Machine-learning estimates, not calculations

## gold (001)/rock salt-type titanium carbide (001) interface
ML-r2SCAN+rVV10 results
remark: this method has passed no lab check, and failed one on pairs that react
work of interfacial separation per unit area: 1.86 J/m2

## Pbcn Rh2S3(100) on Pn-3m Cu2O(110)
ML-r2SCAN+rVV10 results
interface separation energy: 1.47 J/m2

## lithium antimonide (100) with a silver oxide (100) overlayer
ML-r2SCAN+rVV10 results
interface separation energy: 2.82 J/m2

## Pmmn TaNi3(100) on Fddd RuAl2(111)
ML-r2SCAN+rVV10 results
remark: this method failed a lab check: work of separation
interface separation energy: 3.68 J/m2

## zirconium dihydride (101) with a BaPd (010) overlayer
ML-r2SCAN+rVV10 results
interface separation energy: 0.81 J/m2

## magnesium antimonide (0001) with a tantalum hemicarbide (0001) overlayer
ML-r2SCAN+rVV10 results
remark: this method failed a lab check: work of separation
interface separation energy: 2.22 J/m2

## cubic cadmium sulfide (100) with a cesium bromide (100) overlayer
ML-r2SCAN+rVV10 results
interface separation energy: 1.09 J/m2

## SrZrN2 (10-14) with an yttrium hexaboride (110) overlayer
ML-r2SCAN+rVV10 results
remark: this method failed a lab check: work of separation
interface separation energy: 1.77 J/m2